Estimates for ideal, clean interfaces

Fd-3m PrMg2(110)/Ia-3 Mg3P2(110) interface by estimated r2SCAN+rVV10 (remark: this method failed a lab check: work of separation) -> work of separation (WoS) 1.7 J m⁻²
Li(110)/N-terminated Ti3AlN(111) stack by estimated r2SCAN+rVV10 (remark: this method has passed no lab check, and failed one on pairs that react) -> interfacial cleavage energy 2.1 J m⁻²
Pm-3m HoMg(110)/P2/c Lu2WO6(001) interface by estimated r2SCAN+rVV10 (remark: this method failed a lab check: work of separation) -> work of separation (WoS) 2.8 J m⁻²
P63/mmc Ti2AlN(0001)/Pm-3n Nb3Pt(111) interface by estimated r2SCAN+rVV10 -> work of separation (WoS) 4.4 J m⁻²